ML estimates for real and hypothetical materials:

compound, symmetry, method, predicted electronic band gap [eV]
ordered BeTe₀.₂₅S₀.₇₅, "Pmn2₁, orthorhombic", ML-DFT (r2SCAN), 3.4
O6 Pt1 Sc2 Zr1, "Cm, monoclinic", ML-r2SCAN+U, 2.0
B6 Sc2 Ti1, "P6₃/mmc, hexagonal", ML-DFT (r2SCAN), 0.0
Ga4 Sc4 Zr1, "I4/m, tetragonal", ML-DFT (PBEsol), 0.0